# A fitted model's guesses for real and hypothetical materials

Ta2NbSi2GeO12 (R-3m) by ML-r²SCAN => magnetic moment 0.001 μB/atom
LiSr6Cu23 (Fm-3m) by ML-r²SCAN => magnetic moment 0.000 μB/atom
Pt5As3 (C2) by ML-r²SCAN+rVV10 => magnetic moment 0.000 μB/atom
Ca2Th2C5 (Pbam) by ML-r²SCAN => magnetic moment 0.000 μB/atom